Machine-learning estimates, not calculations

Within estimated HSE06, substitutional Be on the Hf site directly beside the Zr_Hf substitutional defect in monoclinic HfO2 (remark: shallow levels aren't counted) is found to have a (+1/0) level measured from the valence band maximum of 0.72 eV.